Approximate values from a learned model (not first-principles results).

We ran ML-r2SCAN with HSE06 band edges on As(In) in As4B3In (P-43m) (remark: further charges may be stable) and found that its ε(+/0) − E_v is 0.82 eV.
We ran ML-r2SCAN+rVV10 with HSE06 band edges on O(Se) in Cs2Se2 (I4/m) (remark: further charges may be stable) and found that its ε(+/0) − E_v is 0.61 eV.
We ran ML-DFT-HSE06 on H(i) in CuO6Y3 (P-1) (remark: further charges may be stable) and found that its ε(+/0) − E_v is 1.08 eV.
When Br(Se) in Al2GeSe4 (Cccm) is calculated with ML-r2SCAN+rVV10 with HSE06 band edges (remark: further charges may be stable), the ε(+/0) − E_v is 1.95 eV.
When interstitial P in Sr3Ga2P4 (C2/c) is calculated with ML-DFT-HSE06 (remark: further charges may be stable), the ε(+/0) − E_v is 0.48 eV.
We ran ML-DFT-HSE06 on Dy(Ca) in Al2Ba2CaP4 (C2/m) (remark: further charges may be stable; 4f levels left out) and found that its ε(+/0) − E_v is 1.00 eV.
When V(N) in AlFeN2 (I-42d) is calculated with ML-DFT-HSE06 (remark: further charges may be stable), the ε(+/0) − E_v is 2.18 eV.
We ran ML-DD-RSH-CAM on La on Ba's site in BaMg(SnO3)2 (R-3c) (remark: further charges may be stable) and found that its ε(+/0) − E_v is 5.62 eV.
We ran ML-DD-RSH-CAM on In(Cd) in Ag2CdS3SeSn (Cm) (remark: further charges may be stable) and found that its ε(+/0) − E_v is 1.43 eV.
We ran ML-DFT-HSE06 on interstitial F in BaGeF6 (R-3m) (remark: further charges may be stable) and found that its ε(+/0) − E_v is 1.06 eV.
When V(N) in BaN2Ti (R3) is calculated with ML-DD-RSH-CAM (remark: further charges may be stable), the ε(+/0) − E_v is 2.38 eV.
When As on Se's site in Li3AsSe4 (Pmn21) is calculated with ML-DD-RSH-CAM (remark: further charges may be stable), the ε(+/0) − E_v is 1.31 eV.